Estimates, from a fitted model

Columns: ML-estimated mean atomic volume [Å³/atom]; ML-estimated enthalpy of formation from the elements [eV per atom]; ML-estimated T_m [kelvins]; ML-estimated tensile modulus [GPa]
Cs3LaCr3O12: 19.1, -2.27, 1120, 34
La5P2O12: 14.6, -3.59, 2201, 130
Na5Nd4Si4O16F: 13.0, -3.24, 1725, 120
SrNa7As7Ge3: 25, -0.51, 1021, 40
P63/mmc Mn3Fe: 12.1, -0.04, 1422, 190
Rb2HgCr4Se8: 24, -0.83, 1253, 52
Tb16Mn4I23: 34, -1.29, 1240, 34
KCe5Sn2Cl10: 29, -2.28, 1149, 39
PH4GeN3: 11.1, -0.26, 615, 39
Ti5Sb2Ir: 18.1, -0.67, 1957, 160
DyAs3H4O11: 11.7, -1.71, 891, 68
YAgAs2S6: 22, -0.68, 944, 46
PRhS4: 21, -0.43, 1011, 49
Li4Ge3H6N2O14: 10.7, -1.44, 664, 41
Er2ZnS4: 23, -1.96, 1790, 79
H12K5O18P3Sn: 11.8, -1.81, 802, 39